Estimates only: a machine-learned model predicted what each named method would give, and no value below is a calculation or measurement. Some random noise has been added.

Going by ML-estimated r2SCAN+rVV10, the film-substrate work of separation (including relaxation, with the impurity remaining on the surface where it is more stable) for a film of Mo (110) on Nb2O5 (111) with 5.0e14 oxygen atoms per square centimetre at the interface (remark: this method failed a lab check: a work of adhesion's change between two substrates) should be 1.11 J m-2.
For a vacancy–Pt defect pair (V_Si–Ptᵢ) in zinc-blende Si₀.₅Ge₀.₅ (#216, long-range-ordered alloy), we find the ML-estimated HSE06 binding energy (positive means attraction) for neutral pair from neutral constituents to be about 3.27 eV.
If you need the impurity-modified work of separation for SrO (001) covered first with titanium at 3.0 atoms per nm² and then with Ag (111) (remark: not checked against measurements), ML-estimated r2SCAN gives about 1.4 J m-2.
We report the ML-estimated HSE06 binding energy (positive if they attract) (between neutral defects) for a nearest-neighbor Bᵢ–Ta(Si) pair in Si as about 2.0 eV.
Our ML-estimated HSE06 estimate of the neutral-pair binding energy (positive when the pair is more stable than its separate neutral parts) for the 1NN complex of an extra zirconium atom on the monolayer with one tellurium atom in place of a host S atom in single-layer MoS2 is about -0.69 eV.
Note on the Mg–Ti complex (Mg_Ge–Ti_i) in quartz-type GeO2: Eb (positive means attraction) for neutral defects with ML-estimated HSE06 is 7.8 eV.
For C_{Cd}-Li_{Cd} in cubic cadmium telluride, we find the ML-estimated HSE06 binding energy (positive if bound) for neutral pair from neutral constituents to be about 1.3 eV.
For the Au_i defect where TaS2 meets Si (100) (remark: an idealized interface), we find the ML-estimated r2SCAN bulk-to-interface transfer energy (dopant energy at the best interface site minus that in the semiconductor) to be -2.9 eV.
Our ML-estimated r2SCAN estimate of the best-site segregation energy for indium at a site normally held by Si at the interface that SiGe (100) forms with alpha-FeSi2 (remark: an idealized interface) is -1.11 eV.
For the C_Zn-N_O complex in B4 zinc(II) oxide, the pair binding energy (neutral pair from neutral constituents, > 0 is attractive) expected from ML-estimated HSE06 is 3.1 eV.
As for the (Nb<sub>Si</sub> + Al<sub>Si</sub>) complex in Si-I, the binding energy (positive = bound) for neutral pair from neutral constituents with ML-estimated HSE06 comes out at 1.14 eV.
Question: For interstitial Al complexed with interstitial Al (Al_{i}–Al_{i}) in zinc-blende SiGe (ordered alloy), what is the binding energy of the complex (positive means attraction) for neutral pair from neutral constituents in ML-estimated HSE06? Answer: about 1.1 eV.
For an adsorbed tungsten atom in the first coordination shell of one chromium atom adsorbed on the sheet in single-layer MoS2, the ML-estimated HSE06 pair binding energy (neutral charge states, negative if unbound) is 2.9 eV.
